formula	space group	case	functional	remark	result
Fm-3m NaBr(110) on Pnnm RuSb2(010)	-	-	ML-r²SCAN+rVV10 with HSE06 band edges	-	VBO (NaBr relative to RuSb$_{2}$) -2.50 eV
C6H5NS4	P21/c	-	ML-r²SCAN+rVV10	-	hole effective mass 5.3 m₀
Ba2CoSnO6	I4/mmm	-	ML-r²SCAN+U	-	estimated electronic band gap 0.47 eV
In$_{x}$Ga$_{1-x}$As (x = 0.3125)/mercury selenide grown on GaAs(001)	-	-	ML-HSE06+SOC	this method failed a lab check	VBO (In$_{0.3125}$Ga$_{0.6875}$As relative to HgSe) 0.04 eV
Zr$_{3}$Mg$_{8}$Sm$_{3}$Ba$_{2}$	P4/mmm	-	ML-r²SCAN	-	ω$_{p}$ 2.23 eV
YSbSe3	P21/m	Ge on Sb's site	ML-HSE	further charges may be stable	(-1/0) level relative to the valence band maximum 0.24 eV
crystalline Hf$_{3}$TiC$_{4}$ deposited on a-HfSiO$_{4}$	-	-	ML-r²SCAN	a learned potential made the glass; this method failed a lab check	EWF 4.87 eV
MoMn$_{3}$Na$_{8}$N$_{12}$	C2/m	-	ML-r²SCAN	-	shear modulus of elasticity 29.2 GPa
FeBa$_{2}$SbO$_{6}$	Fm$\bar{3}$m	-	ML-HSE	-	high-frequency dielectric constant 4.65
SrAl2P2O7	R-3c	-	ML-r²SCAN	-	r2SCAN electronic dielectric constant 2.63
MgLaGeBr	R$\bar{3}$m	-	ML-r²SCAN+rVV10	-	hole effective mass 2.36 m₀
ZnRuIn	Cmcm	-	ML-r²SCAN	-	estimated electronic band gap 0.00 eV
K(110) on LiNbO3(11−20) (lithium niobate structure)	-	-	ML-r²SCAN+rVV10	this method failed a lab check	work of separation W$_{sep}$ 0.71 J/m2
solid solution of indium in platinum at a temperature of 550 K	-	-	ML-r²SCAN	-	free energy of grain boundary segregation -0.18 eV
GaZn$_{2}$AgTe$_{4}$	I$\bar{4}$2m	point defect $\mathrm{V_{Zn}}$ (q = 0), in the zinc-rich limit	ML-r²SCAN	-	ΔE$_{f}$ 2.09 eV
Ga$_{0.3125}$Al$_{0.6875}$As$_{0.1875}$P$_{0.8125}$/AlAs$_{1-x}$P$_{x}$ (x = 0.5) grown on GaAs(110)	-	-	ML-HSE06+SOC	this method failed a lab check	VBO (Ga$_{0.3125}$Al$_{0.6875}$As$_{0.1875}$P$_{0.8125}$ relative to AlAs$_{0.5}$P$_{0.5}$) 0.08 eV
EuBaF$_{4}$	R$\bar{3}$m	-	ML-r²SCAN+U	-	E$_{f}$ -3.92 eV atom⁻¹
amorphous SiO$_{2}$/HfO$_{2}$ stack with a layer of zirconium oxide at a cation areal density of 3.6×10¹⁴ cm⁻²	-	-	ML-r²SCAN	a learned potential made the glass; this method failed a lab check; the HfO2 is largely crystalline	threshold voltage shift ΔV$_{th}$ -0.091 V
Ca$_{26}$SrF$_{54}$(110) surface	Fm$\bar{3}$m	from the bulk band edges	ML-r²SCAN	-	valence band maximum below the vacuum level 7.74 eV
VRbCs$_{2}$OF$_{5}$	I4mm	-	ML-r²SCAN+U	-	K$_{0}$ 33.4 GPa
molybdenum(110)/ζ-Fe2N-type ditungsten carbide (111) interface	-	-	ML-r²SCAN+rVV10	this method failed a lab check	work of separation W$_{sep}$ 4.49 J/m2
amorphous Si60Mg36Al4 oxide	-	-	an ML model of a learned potential	-	density 2.48 g cm⁻³
amorphous Al$_{2}$O$_{3}$-P$_{2}$O$_{5}$-SiO$_{2}$-K$_{2}$O (27.6 mol% SiO$_{2}$, 13.8 mol% P$_{2}$O$_{5}$ and 4.3 mol% K$_{2}$O, balance Al$_{2}$O$_{3}$)	-	-	ML-r²SCAN+rVV10	a learned potential made the glass	density 2.70 g cm⁻³
amorphous SrO-Ta$_{2}$O$_{5}$-SiO$_{2}$-Al$_{2}$O$_{3}$ (31.6 mol% SiO$_{2}$, 17.1 mol% Ta$_{2}$O$_{5}$ and 14.5 mol% Al$_{2}$O$_{3}$, balance SrO)	-	-	ML-HSE	a learned potential made the glass	estimated electronic band gap taking tail states into account 5.21 eV